- Li3Fe4Sn (space group No. 187): ML-DFT (r2SCAN) electrical resistivity at 300 K 34 μΩ·cm
- BaMn2Ge (space group No. 59): ML-DFT (r2SCAN) electrical resistivity at 300 K 103 μΩ·cm